ML estimates:

formula, space group, case, method, result
C8H7BrO4, P21/c, -, ML-hybrid DFT (HSE06), estimated smallest direct gap 3.41 eV
PaVO5, C2/m, at 300 K, ML-r2SCAN+U, LTC along the c-axis 2.85 W/mK
Mg3MnRh3, #223, -, ML-DFT (r2SCAN), interband contribution to ε2 at 5 eV 5.25
Ce2OY2, #123, -, ML-r2SCAN+rVV10, absorption cross section per unit volume of a small sphere in water from 700 to 1350 nm 5.06 μm²/μm³